Estimated by a model fitted to DFT

Task: estimate the surrogate HSE06 result for interstitial ruthenium diffusion in bulk 2H-molybdenum disulfide (q=0).
Answer: migration barrier 1.26 eV

Q: What does ML-predicted HSE06 give for the Ge_Al–As_O center in theta-alumina [C2/m]?
A: The binding energy of the complex (As_O[1-] + Ge_Al[1+] → (As_O–Ge_Al)[0], > 0 is attractive) is 1.58 eV.

Task: estimate the surrogate HSE06 result for In on W's site next to Se on S's site in 2H-WS2 [P63/mmc].
Answer: binding energy of the complex (In_W[2-] + Se_S[0] → (In_W–Se_S)[2-], > 0 is attractive) -0.08 eV

Q: What does estimated HSE06 give for Fe on Al's site next to Ta on Al's site in wurtzite AlN [P63mc]?
A: The binding energy of the complex (Fe_Al[1-] + Ta_Al[2+] → (Fe_Al–Ta_Al)[1+], > 0 is attractive) is 1.45 eV.

Q: What does ML-predicted HSE06 give for the Mn_i–Al_In center in c-indium oxide?
A: The binding energy of the complex (Al_In[0] + Mn_i[2+] → (Al_In–Mn_i)[2+], > 0 is attractive) is 0.55 eV.

Q: What does ML-r2SCAN give for interstitial vanadium diffusion in 4H-silicon carbide (q=0)?
A: The migration barrier is 2.68 eV.

Q: What does estimated HSE06 give for the Be_i–P_Be center in alpha-beryllium oxide?
A: The binding energy of the complex (P_Be[1-] + Be_i[1-] → (P_Be–Be_i)[2-], > 0 is attractive) is 3.98 eV.

Task: estimate the ML-HSE06 result for Cu on Y's site next to P on O's site in cubic Y2O3 [Ia-3].
Answer: binding energy of the complex (Cu_Y[0] + P_O[3+] → (Cu_Y–P_O)[3+], > 0 is attractive) 4.95 eV